# Surrogate-model predictions for possibly hypothetical materials

| Formula | Space group | Method | Predicted E_g [eV] |
|---|---|---|---|
| AlCd2KS4 | C2/m, no. 12 | an ML model of an optimally tuned hybrid with spin-orbit coupling | 4.0 |
| Ca2Sc2Cu2Te7Au2 | P1, no. 1 | ML-HSE06 | 1.1 |
| Ta2SrSn3O9 | C2/c, no. 15 | ML-HSE06 | 2.9 |
| Y2Si5Ni2Ru19Au4 | P-1, no. 2 | ML-HSE06 | 0.0 |
| ordered Cd0.5Mg0.5Ga2Se2S2 | F-43m, no. 216 | ML-DD-r²SCANH with spin-orbit coupling | 2.2 |
| HfCrSbO6 | P-31c, no. 163 | ML-HSE06 | 4.2 |
| ZrSc2MgO6 | R3, no. 146 | ML-HSE06 | 6.3 |
| SnAlO3 | P-31m, no. 162 | ML-HSE06 | 3.6 |